Machine-learning estimates, not calculations

1. hexagonal Co(0001) on top of C40 TaGe2(10-11): estimated r2SCAN+rVV10 separation work 3.28 J/m^2
2. tetragonal CrO2(100) on top of L10 MnPt(101): estimated r2SCAN+rVV10 separation work 2.32 J/m^2
3. cubic SrHg(111) on top of hexagonal AlB2(0001): estimated r2SCAN+rVV10 separation work 1.96 J/m^2
4. rock-salt HgPo(100) on top of hexagonal BeO(10-10): estimated r2SCAN+rVV10 (remark: this method failed a lab check: work of separation) separation work 0.37 J/m^2